Surrogate-model predictions

crystal, case, theory, result
baddeleyite-type hafnium oxide, beryllium-copper pair (Be_{i}–Cu_{i}), ML-estimated HSE, E_b (energy released on pairing) for Be_{i}^{0} + Cu_{i}^{-} ⇌ (Be_{i}–Cu_{i})^{-} 0.65 eV
gallium nitride, manganese-sodium pair (Mn_{Ga}–Na_{Ga}), ML-HSE, E_b (energy released on pairing) for Fermi energy at mid-gap 0.62 eV